Properties predicted by machine learning (not calculations):

KNb0.5Sb0.5O3/SrHf0.5Ti0.5O3 on KTaO3(001) by an ML model of a dielectric-dependent hybrid + SOC (remark: this method failed a lab check) -> conduction-band offset (second layer minus the first layer) 0.51 eV
melt-quenched amorphous Zr₀.₅₃Hf₀.₂₁B₀.₁₅Ga₀.₁₁O₁.₈₇ by ML-r²SCAN (remark: a learned potential made the glass) -> dielectric constant κ (static) 18.6